Crystal	Symmetry	Functional	Remark	Result
Mo4Cu2O13	P-1	ML-r2SCAN	-	conduction-band effective mass 3.4 m_e
Pd12NiMg3B2	Pmm2	ML-r2SCAN	-	plasma frequency 3.52 eV
a-GeBN:H (16 at.% Ge, 28 at.% B, 32 at.% N and 24 at.% H, ρ = 2.261 g/cm³)	-	ML-r2SCAN+rVV10	a learned potential made the glass	Young modulus 147 GPa
amorphous La78Al22 oxide	-	ML-r2SCAN	a learned potential made the glass	predicted band gap including tail states 3.87 eV